Surrogate-model predictions for possibly hypothetical materials

Calculations on the (001) surface of ScTc [P4/nmm] with ML-RPBE yield a ΔE_O (RPBE) of -2.4 eV.

With ML-r2SCAN meta-GGA, we obtain for 80SiO2-11TiO2-9MgO glass (mol%) (remark: a learned potential made the glass) an energy of formation of -2.9 eV/atom.

With ML-r2SCAN meta-GGA, we obtain for non-crystalline Al<sub>0.68</sub>K<sub>0.17</sub>Ba<sub>0.15</sub>O<sub>0.837</sub>N<sub>0.279</sub> (remark: a learned potential made the glass) a static relative permittivity of 10.

With ML-r²SCAN with HSE06 band edges, we obtain for the Al<sub>Hf</sub> defect in HfOS [P2<sub>1</sub>3, #198] (at the allowed chemical potentials that minimize its formation energy) (remark: further charges may be stable) a formation energy ΔE<sub>f</sub> with the Fermi level at the center of the bandgap of 1.8 eV.

Calculations on amorphous CO<sub>1.71</sub>N<sub>0.19</sub> deposited on InGaAs<sub>2</sub> with ML-r²SCAN with hybrid band edges (remark: a learned potential made the glass; this method failed a lab check) yield a conduction band offset E<sub>c</sub>(C<sub>1</sub>O<sub>1.71</sub>N<sub>0.19</sub>) − E<sub>c</sub>(InGaAs<sub>2</sub>) of 3.5 eV.

Calculations on monoclinic CsRb2KV2O7 [C2/m, No. 12] with ML-r2SCAN meta-GGA yield an electron effective mass of 5 m₀.

Calculations on BaSnO<sub>3</sub>/KTa<sub>0.75</sub>Sb<sub>0.25</sub>O<sub>3</sub>, pseudomorphic on BaHf<sub>0.75</sub>Sn<sub>0.25</sub>O<sub>3</sub>(001) with an ML model of a dielectric-dependent hybrid with spin–orbit coupling (remark: this method failed a lab check) yield a valence band offset E<sub>v</sub>(BaSnO<sub>3</sub>) − E<sub>v</sub>(KTa<sub>0.75</sub>Sb<sub>0.25</sub>O<sub>3</sub>) of -0.3 eV.

Calculations on the (311) facet of Cs<sub>3</sub>Si<sub>6</sub>Ge [Fdd2, #43] (from the bulk band edges) with ML-r2SCAN meta-GGA yield a VBM depth below vacuum of 3.1 eV.

Calculations on Nd<sub>4</sub>O<sub>5</sub>Se [P-3m1, #164] with ML-r2SCAN meta-GGA yield an E<sub>form</sub> of -3.5 eV/atom.

Calculations on Ag at infinite dilution in Al with ML-r2SCAN meta-GGA yield a ΔH<sub>sol</sub> (elemental solute reference) of 0.2 eV.

With ML-HSE06 hybrid DFT, we obtain for Sr4PtSb2 [C2] a predicted bandgap of 1.0 eV.

Calculations on the (20-21) facet of Ni<sub>3</sub>W [P6<sub>3</sub>/mmc, #194] with ML-r²SCAN+rVV10 yield a WF of 5.1 eV.

Calculations on ScAs on β-Ga2O3(001) with ML-r2SCAN meta-GGA yield an interface energy per unit area of -1.5 J m-2.

With ML-HSE06 with spin–orbit coupling, we obtain for In<sub>0.3125</sub>Al<sub>0.6875</sub>N/In<sub>0.25</sub>Al<sub>0.5625</sub>Ga<sub>0.1875</sub>N, pseudomorphic on AlN(0001) (remark: this method failed a lab check) a conduction band offset E<sub>c</sub>(In<sub>0.25</sub>Al<sub>0.5625</sub>Ga<sub>0.1875</sub>N) − E<sub>c</sub>(In<sub>0.3125</sub>Al<sub>0.6875</sub>N) of 0.1 eV.

Calculations on ordered Hf<sub>0.25</sub>Ti<sub>0.75</sub>Se<sub>2</sub> [R-3m, #166] with ML-r²SCAN+rVV10 yield a predicted bandgap of 0.0 eV.

With ML-r²SCAN, from the Fermi surface, we obtain for GaCr<sub>2</sub>Mg<sub>2</sub> [P321, #150] a direction-averaged plasma frequency of 2.3 eV.

With ML-r²SCAN with HSE06's shift, we obtain for amorphous As18Si6Te56Se20 (remark: a learned potential made the glass; this method failed a lab check) a predicted Tauc-plot optical bandgap of 0.8 eV.

With ML-r²SCAN+rVV10, we obtain for tetragonal Ta<sub>2</sub>Se(001) covered by NaCl-type ThSe(100) (remark: this method failed a lab check) a work per unit area to separate the interface into two free surfaces of 0.9 J m-2.

Calculations on SnTh<sub>3</sub>O<sub>8</sub> [P2/c, #13] with ML-r2SCAN meta-GGA yield an E<sub>form</sub> of -3.5 eV/atom.

Calculations on amorphous Sb<sub>2</sub>O<sub>5</sub> deposited on Ge with ML-r²SCAN with hybrid band edges (remark: a learned potential made the glass; this method failed a lab check) yield a conduction band offset E<sub>c</sub>(Sb<sub>2</sub>O<sub>5</sub>) − E<sub>c</sub>(Ge) of -0.1 eV.

Calculations on AuIr2Zn3 [P6/mmm] with ML-r2SCAN meta-GGA yield a predicted bandgap of 0.0 eV.

With ML-HSE06 hybrid DFT, we obtain for Ho<sub>4</sub>B<sub>6</sub>Se<sub>15</sub> [C2/c, #15] (remark: 4f levels left out) a predicted bandgap of 2.4 eV.

With ML-r2SCAN meta-GGA, we obtain for SnSr<sub>2</sub>S<sub>4</sub> [Cmmm, #65] an ion-clamped dielectric constant (r²SCAN) of 4.9.

With ML-r²SCAN and r²SCAN+rVV10, we obtain for ordered Mg<sub>0.5</sub>Cd<sub>0.5</sub>SnAs<sub>2</sub> [I-4, #82] a high-frequency dielectric constant of 12.

Calculations on amorphous Te51Sn49 oxide with ML-r2SCAN meta-GGA (remark: a learned potential made the glass) yield a static relative permittivity of 16.

With ML-r²SCAN with hybrid band edges, we obtain for amorphous Nb<sub>0.7</sub>Al<sub>0.3</sub>O<sub>2.2</sub> deposited on SiGe (remark: a learned potential made the glass; this method failed a lab check) a conduction band offset E<sub>c</sub>(Nb<sub>0.7</sub>Al<sub>0.3</sub>O<sub>2.2</sub>) − E<sub>c</sub>(SiGe) of 0.7 eV.

With ML-r²SCAN+rVV10, we obtain for HgTlPS<sub>7</sub> [P2<sub>1</sub>/m, #11] (remark: without LO-TO splitting) a highest optical phonon frequency at Γ of 607 cm-1.

Calculations on the B<sub>Si</sub> defect in InAgSi<sub>2</sub>As<sub>4</sub> [I-4, #82] with ML-r²SCAN with HSE06 band edges (remark: further charges may be stable) yield a (0/-1) thermodynamic transition level above the valence band edge of 0.0 eV.

Calculations on the Gd<sub>Cu</sub> defect in Sm<sub>3</sub>CuP<sub>2</sub>Te<sub>2</sub> [P-4m2, #115] (at the allowed chemical potentials that minimize its formation energy) with ML-r²SCAN+rVV10 with HSE06 band edges (remark: further charges may be stable) yield a formation energy ΔE<sub>f</sub> with the Fermi level at the center of the bandgap of 1.8 eV.

Calculations on the Mn<sub>3</sub>Co/amorphous ZrO<sub>2</sub> interface, interfacial oxygen 2 nm⁻² with ML-r2SCAN meta-GGA (remark: a learned potential made the glass) yield an unrelaxed work of adhesion of 2.9 J m-2.

Calculations on non-crystalline Hf<sub>0.47</sub>Al<sub>0.23</sub>La<sub>0.17</sub>Sr<sub>0.13</sub>O<sub>1.153</sub>N<sub>0.344</sub> with ML-r2SCAN meta-GGA (remark: a learned potential made the glass) yield a static relative permittivity of 18.

Calculations on Pm-3n Mo3Ge(100) on P4/nmm TaMoN(001) with ML-r²SCAN+rVV10 (remark: this method failed a lab check) yield a work per unit area to separate the interface into two free surfaces of 2.8 J m-2.